Source of all values: a machine-learned model estimating the named method's output, not calculations or measurements. Some random noise has been added.

Property: pair stabilization energy (energy saved by combining two neutral defects into a neutral complex); system: the first-neighbour pair formed by one Fe atom in an interstitial position and interstitial Cu in Ge; ML-estimated HSE06 value: about 0.7 eV.
If ML-estimated HSE06 is used for an empty C lattice site in the first coordination shell of Ni substituting for Si in SiC (P63mc), the resulting pair dissociation energy (energy needed to split the neutral pair into isolated neutral defects) is 4.2 eV.
Our ML-estimated HSE06 estimate of the binding energy for the nearest-neighbour pair of Cl at a site normally held by P and Br occupying one P site in zinc-blende GaP (remark: all defects neutral) is 0.05 eV.
Estimated pair binding strength (energy by which the neutral pair lies below its separate neutral constituents) for Cd occupying one Ce site adjacent to the As-on-O substitution in fluorite CeO2 (ML-estimated HSE06): about 2.2 eV.
For the pair dissociation energy (energy needed to split the neutral pair into isolated neutral defects) of bixbyite Sc2O3 containing a single Zn atom replacing Sc and a single Ta interstitial as nearest neighbours, ML-estimated HSE06 yields 5.2 eV.
Applied to Te substituting for Ge with the In_Ge substitutional defect as its nearest neighbour in Ge, ML-estimated HSE06 gives the binding energy (cost of moving the two defects far apart, all species neutral) as 1.96 eV.
Density functional theory with ML-estimated r2SCAN puts the relaxed separation energy per unit area for the Pd(001)/PtCoO2(11-20) (delafossite structure) interface with F at 4.6 atoms per nm² (remark: not checked against measurements) at 1.3 J/m2.
Method: ML-estimated r2SCAN; property: segregation energy per dopant atom; structure: Te on a host lattice site at the interface between amorphous SiO1.22N0.52 and Si(001) (remark: an idealized interface; a learned potential made the glass); value: -0.2 eV.
Here the neutral binding energy (referenced to the two isolated neutral defects, positive if pairing is favoured) for F substituting for Mo directly beside substitutional Pt on the Te site in monolayer MoTe2 is given by ML-estimated HSE06 as 2.9 eV.
In the ML-estimated HSE06 description of one Pd atom in place of a host Cu atom directly beside the Fe_Cu substitutional defect in Cu2O, the association energy (energy released on pairing, with all species neutral) is 1.1 eV.
We report the ML-estimated HSE06 pair stabilization energy (energy saved by combining two neutral defects into a neutral complex) for the Ba_Si substitutional defect directly beside Na occupying one Si site in SiGe, ordered as zinc blende (the real alloy is random) as 2.1 eV.
ML-estimated r2SCAN+rVV10 | the Ba(110)/Co2Si-type Ni2Si(100) junction incorporating 1.2e15 atoms/cm² of F (remark: this method has passed no lab check, and failed one on pairs that react) | relaxed adhesion energy (work per area to split the interface, minimized over which surface keeps the impurity) | about 2.1 J/m²
Next is Na(110) on B-ended aluminium diboride-type TiB2(0001) with S impurities at 2.8e14 cm⁻² trapped beneath the film (remark: this method has passed no lab check, and failed one on pairs that react), where ML-estimated r2SCAN+rVV10 puts the relaxed separation work at 1.7 J/m².
For a single Ni interstitial in the interfacial region of LaSn3/Si(001) (remark: an idealized interface), the bulk-to-interface segregation energy expected from ML-estimated r2SCAN is -1.60 eV.
What does ML-estimated HSE06 give for the neutral binding energy (referenced to the two isolated neutral defects, positive if pairing is favoured) of the O vacancy in anatase TiO2 after capturing the Cr interstitial? 0.6 eV.
ML-estimated r2SCAN | In substituting for Ge at the boundary between Ge(001) and a film of ZrGe2 (remark: an idealized interface) | solute segregation energy (energy with the dopant at its preferred interface site less that with it in the semiconductor) | about -1.0 eV
